Predictions of a model fitted to DFT for materials that may not exist (not first-principles results).

Calculations on monolayer WSSe (S side down) on Al(110) with ML-r²SCAN+rVV10 yield a rigid work of separation of 0.59 J m-2. Calculations on Tl2PdF4 [C2/m] with ML-HSE06 yield an estimated band-gap energy of 3.17 eV. With ML-r²SCAN+rVV10 with HSE06 band edges, we obtain for orthorhombic ZnSb(100) with a hexagonal Nb3S4(11-20) overlayer (remark: this method failed a lab check) a Schottky barrier to the conduction band of 0.49 eV. With ML-r²SCAN with HSE06 band edges, we obtain for RhO2 deposited on InP(110) (remark: this method failed a lab check) a Schottky barrier to the conduction band of 0.48 eV. Calculations on a fluorine-on-selenium substitution in ScPSe3S [P-1] with ML-r²SCAN+rVV10 with HSE06 band edges (remark: further charges may be stable) yield an ε(0/-) − E_v of 1.12 eV. Calculations on amorphous Zr89Cu11 oxide with ML-r²SCAN with HSE06's shift (remark: a learned potential made the glass; this method failed a lab check) yield an estimated Tauc gap energy E_T of 4.53 eV. With ML-r2SCAN, we obtain for a neutral oxygen vacancy defect in Ni3GeO8 [R-3m] (O-rich) a formation energy E_f of 1.51 eV. Calculations on Ti2N on Si(111), with segregated Ag with ML-r2SCAN yield an interfacial energy of 1.04 J m-2. With ML-r2SCAN, we obtain for Tb24IrPt7Rh8 [Cmce] an E_form of -0.94 eV atom⁻¹. Calculations on W3Nb [Fm-3m] with ML-PBEsol with spin–orbit coupling yield an electron-phonon resistivity at 300 K of 5.1 uOhm cm. With ML-r²SCAN+rVV10 with HSE06 band edges, we obtain for an oxygen-on-aluminum substitution in ordered Ga0.25Al0.75Sb [P-43m] (in the growth that favours it most) (remark: further charges may be stable) a defect formation energy E^f for a mid-gap Fermi level of 3.73 eV. Calculations on AuSbSe [Pmmn] with ML-r2SCAN yield a K_0 of 40.6 GPa. Calculations on Li(110) bonded to orthorhombic perovskite-type YAlO3(001) with ML-r²SCAN+rVV10 (remark: this method failed a lab check) yield a work of separation (WoS) of 1.46 J m-2. With ML-r2SCAN, we obtain for Ga on 6H-SiC(000-1) an interfacial energy of 1.42 J m-2. With an ML model of a dielectric-dependent hybrid with spin–orbit coupling, we obtain for the Ca0.5Pb0.5Zr0.5Hf0.5O3/PbZrO3 heterojunction, strained to CaHfO3 (001) (remark: this method failed a lab check) a conduction-band offset (second layer minus the first layer) of -1.45 eV. Calculations on an antimony vacancy defect in BaMg2Sb2 [P-3m1] with ML-HSE06 (remark: further charges may be stable) yield an ε(+/0) − E_v of 1.34 eV. Calculations on tetragonal CaO2(001) with a tetragonal NbAs(001) overlayer with ML-r²SCAN+rVV10 with HSE06 band edges (remark: this method failed a lab check) yield a Schottky barrier to the conduction band of 3.16 eV. With ML-r2SCAN, we obtain for BaSm2PtO5 [P4/mbm] an electron band mass of 0.87 m₀. With an ML model of the study of a defect (r²SCAN, against HSE06's band edges, with one trapped carrier's self-interaction removed), we obtain for Si on C's site in C4H8BNaO4 [C2/c] (remark: further charges may be stable) an energy of formation of the defect with the Fermi energy at the gap centre, in the growth limit that favours it of 2.59 eV. Calculations on N on C's site in SiC [R3m] with ML-HSE06 (remark: further charges may be stable) yield an ε(+/0) − E_v of 2.76 eV. With ML-r2SCAN, we obtain for La4Ir6O19 [F222] a K_0 of 155 GPa. Calculations on the InxGa1−xP (x = 0.5625)/Al0.5Ga0.5As0.9375P0.0625 heterojunction, strained to MgS0.1875Se0.8125 (001) with ML-HSE06 with spin–orbit coupling (remark: this method failed a lab check) yield a conduction-band offset (second layer minus the first layer) of 0.29 eV. Calculations on potassium orthovanadate (K3VO4) [P213] with ML-r²SCAN+U yield a m_h* of 18.9 m₀. With ML-r²SCAN+rVV10 with HSE06 band edges, we obtain for the Hf(0001)–monolayer MoTe2 interface (remark: this method failed a lab check) a Schottky barrier to the conduction band of 0.61 eV. Calculations on thorium (Th) [Fm-3m] with ML-r2SCAN yield an electron-phonon resistivity at 300 K of 12.5 uOhm cm. Calculations on La3AlGe3 [Imm2] with ML-PBEsol yield an electron-phonon resistivity at 300 K of 74 uOhm cm. Calculations on the 1T-TaS2–monolayer MoTe2 interface with ML-r²SCAN+rVV10 with HSE06 band edges (remark: this method failed a lab check) yield a Schottky barrier to the conduction band of 1.16 eV. With ML-RPBE, we obtain for Ni6Hg7Ga7(01-12) [R3m] a RPBE-calculated hydrogen adsorption energy ΔE_H* of -0.03 eV. With ML-r²SCAN+rVV10 with HSE06 band edges, we obtain for an arsenic-on-sulfur substitution in GeSeS [P21/c] (remark: further charges may be stable) an ε(+/0) − E_v of 0.76 eV. With ML-r2SCAN, we obtain for the (001) surface of NiPd7 [Pmma] a H adsorption energy (r2SCAN) of -0.62 eV. With an ML model of a dielectric-dependent hybrid with spin–orbit coupling, we obtain for the NaNbxSb1−xO3 (x = 0.75)/PbSnxTi1−xO3 (x = 0.5) heterojunction, strained to LaLuO3 (001) (remark: this method failed a lab check) a valence-band offset (first layer minus the second layer) of -0.52 eV. Calculations on TiN(001) bonded to lithiophosphate-type Li3PO4(110) with ML-r²SCAN+rVV10 (remark: this method failed a lab check) yield a work of separation (WoS) of 0.66 J m-2.